# Learned estimates of DFT results for possibly hypothetical materials

compound; symmetry; system; theory; remark; result
4H SiC(0001)B/cubic BaF2(111); -; -; ML-r²SCAN+rVV10; this method failed a lab check; work of separation 1.26 J/m²
Sb(0001)/Sr-terminated SrHfO3(010); -; -; ML-r²SCAN+rVV10 with HSE06 band edges; -; electron barrier 3.81 eV
InGaMoO6; P321; -; ML-HSE; -; electronic permittivity 5.00
LaLuNb5Po; P42/mmc, no. 131; neutral V_{La}, La-rich regime; ML-r²SCAN; -; formation energy 2.85 eV
V5W4Fe; P4/mmm, no. 123; -; ML-r²SCAN; -; plasma frequency 5.35 eV
tetragonal CoGa3(001) on cubic PtP2(100); -; -; ML-r²SCAN+rVV10 with HSE06 band edges; this method failed a lab check; electron barrier 1.07 eV
non-crystalline (Al2O3)0.392(SiO2)0.462(Ta2O5)0.146; -; -; ML-r²SCAN; a learned potential made the glass; predicted gap with tail states 3.87 eV
Gd(BrO3)(OH)2; P21, no. 4; (100) face, from the bulk band edges; ML-HSE; -; ionization energy 8.14 eV
Dy3SiS2; Immm, no. 71; (103) face; ML-RPBE; -; adsorption energy of N by RPBE -0.40 eV
Ba4Ho18U3As2O37; P-1, no. 2; -; ML-r²SCAN; -; formation energy -3.61 eV/atom
non-crystalline Ge10Si22Sb37Se31 (at.%); -; -; ML-r²SCAN+rVV10; a learned potential made the glass; density 4.72 g/cm³
Sr3FeRhO6; R-3c, no. 167; Ag_{Sr}; ML-HSE; further charges may be stable; transition level above valence band (0/-1) 0.68 eV
largely disordered ReCd on amorphous ZrO2 with 2 O/nm² between them; -; -; ML-r²SCAN; a learned potential made the glass; unrelaxed work of separation 2.02 J/m²
LuBiO3; R3c; -; ML-HSE; -; formation energy -2.37 eV/atom
Ba3InBiO11; Cc, no. 9; -; ML-r²SCAN; -; static dielectric constant 13.5
Sr6Al2BP3O24; P-1; -; ML-r²SCAN+U; -; predicted band gap 4.31 eV